Approximate values: calculated results with some random noise added.

Our approximate r2SCAN estimate of the lowest obtained energy ΔE_min at 3.3 Å defect spacing and charge 0, measured from the closest-pair configuration for B on Si's site next to F on O's site in HfSiO4 (I41/amd) is about 1.36 eV.
Density functional theory with approximate HSE06 puts the (-/2-) level relative to the valence band maximum for C on S's site next to F on S's site in 2H-MoS2 (P63/mmc) at about 1.4 eV.
System: a N–S defect pair (N_Ge–S_Ge) in diamond-cubic Ge; functional: approximate HSE06; complex binding energy (positive if bound) for Fermi energy at the conduction band edge: 1.9 eV.
Approximate r2SCAN+rVV10 with HSE06 band edges puts the valence band offset Ev(PdSe2) − Ev(WS2) for the 2D heterostructure WS2/PdSe2 (remark: this method failed a lab check: barrier for holes) at -0.13 eV.
For the valence band offset Ev(Cu3NbS4) − Ev(GaN) for a Cu3NbS4 (110) (P-43m)/GaN (110) (F-43m) stack, the approximate r2SCAN+rVV10 with HSE06 band edges value is 0.21 eV.
Estimated upper bound for the barrier height of long-range 3-D migration for diffusion of interstitial O in hcp Co (P63/mmc) (approximate r2SCAN): 0.99 eV.
As for Sc in place of Al or Ga at the interface of Al0.5Ga0.5As on GaAs(001) (1.56×10¹⁴ per cm²), the impurity segregation energy (interface minus bulk Al0.5Ga0.5As) with approximate HSE06 comes out at about 0.04 eV.
